Approximate values from a learned model.

1. YAg on c-BN(001): ML-r2SCAN with HSE06 band edges (remark: this method failed a lab check) electron barrier 3.3 eV
2. NbIr on ZnO(10-10): ML-r2SCAN with HSE06 band edges (remark: this method failed a lab check) electron barrier -0.2 eV
3. Yb on Ge(001): ML-r2SCAN with HSE06 band edges (remark: this method failed a lab check) electron barrier 0.2 eV
4. Mg2Y/H-terminated diamond(110) metal-semiconductor junction: ML-r2SCAN with HSE06 band edges (remark: this method failed a lab check) electron barrier 4.7 eV
5. LaGe/InAs(001) metal-semiconductor junction: ML-r2SCAN with HSE06 band edges (remark: this method failed a lab check) electron barrier -0.7 eV
6. TaRu/3C-SiC(110) metal-semiconductor junction: ML-r2SCAN with HSE06 band edges (remark: this method failed a lab check) electron barrier 0.6 eV
7. Mg2Au/GaN(0001) metal-semiconductor junction: ML-r2SCAN with HSE06 band edges (remark: this method failed a lab check) electron barrier 1.1 eV
8. V3Sn/GaN(0001) metal-semiconductor junction: ML-r2SCAN with HSE06 band edges (remark: this method failed a lab check) electron barrier 0.5 eV
9. Tl/c-BN(001) metal-semiconductor junction: ML-r2SCAN with HSE06 band edges (remark: this method failed a lab check) electron barrier 3.0 eV
10. Sn4As3 on Cd2SeTe(001): ML-r2SCAN with HSE06 band edges (remark: this method failed a lab check) electron barrier 0.0 eV
11. Pd3P/Si(001) metal-semiconductor junction: ML-r2SCAN with HSE06 band edges (remark: this method failed a lab check) electron barrier 0.6 eV
12. NiAl/AlGaN2(000-1) metal-semiconductor junction: ML-r2SCAN with HSE06 band edges (remark: this method failed a lab check) electron barrier 1.4 eV